Crystal, Space group, Theory, Shear modulus of elasticity [GPa]
Cu2TiS4, P-42m, ML-r²SCAN, 10.7